Estimates, from a fitted model

For each compound: ML-estimated room-temperature thermal conductivity [W/(m K)]; ML-estimated mean atomic volume [Å³/atom]
Mo3Ni3Sb4 is 5.9 17.49
BrF is 1.32 21.9
NdAs2Au is 12.9 21.1
Ni2AsPb is 20.1 16.34
WS3 is 8.4 21.4
As12CeMn4 is 3.02 18.63
CdCu2S2 is 1.01 17.49
Hf0.84Cr0.16N is 13.8 11.28
Gd3Al5C2O14 is 3.21 10.96
Tb2NCl3 is 1.60 22.2
BiEuLi is 2.11 28.3
Ca0.754Sr0.25Mg0.982Fe0.011Mn0.003C2O6 is 4.19 10.73
Pr2CdS4 is 1.59 25.0
Ca6PtS8 is 2.09 22.4
Cu8GeO6 is 1.97 12.47
PbO0.1S0.9 is 1.44 25.6